Machine-learning estimates, not calculations

ML-predicted HSE predicts that the (Y(Al)–Fe(Al)) defect complex in alpha-alumina (space group R-3c, #167) has a pair binding energy (> 0 is attractive) for p-type limit, EF = Ev of -0.14 eV.

ML-estimated HSE gives the (Li(i)–Cl(i)) defect complex in cubic boron nitride a pair binding energy (> 0 is attractive) for neutral defects of 3.31 eV.

ML-estimated HSE predicts that the (Cl(O)–B(In)) defect complex in cubic indium oxide has a pair binding energy (> 0 is attractive) for Fermi level at the host's own trapped hole's level of 0.44 eV.

ML-HSE gives the (F(i)–Ga(Zr)) defect complex in HZO (space group Pc, #7) (ordered alloy phase) a pair binding energy (> 0 is attractive) for n-type limit, EF = Ec of 0.2 eV.